Estimates from a network trained on simulations for materials that may not exist (not first-principles results):

crystal & space group & functional & Pugh's ratio B/G \\
\hline
Ag1 Cu1 Ga1 La1 Ni1 & Cmmm & ML-r2SCAN & 3.19 \\
ScV$_8$ZnSi (scandium vanadium zinc silicide) & Pm-3 & ML-r2SCAN & 2.30 \\
Pd2AgCd & I4/mmm & ML-r2SCAN & 3.18 \\
Fe1 Ge1 K2 O4 & I-4 & ML-r²SCAN+U & 2.95 \\